Learned estimates of DFT results for real and hypothetical materials:

Formula  Functional  Remark  Hole barrier height [eV]
film of Bi(01-12) [R-3m] on CdF2(111) [Fm-3m]  ML-r2SCAN+rVV10 with HSE06 band edges  this method failed a lab check  4.88
film of TaB(010) [Cmcm] on Pr2O2Te(102) [I4/mmm]  ML-r2SCAN+rVV10 with HSE06 band edges  this method failed a lab check; 4f levels left out  1.71
Fm-3m Au(100) on P-4m2 Ga2AsP(001) [zincblende (100)]  ML-r2SCAN+rVV10 with HSE06 band edges  this method failed a lab check  0.55
film of PdTe2(0001) [P-3m1] on CuAlS2(101) [I-42d]  ML-r2SCAN+rVV10 with HSE06 band edges  this method failed a lab check  1.15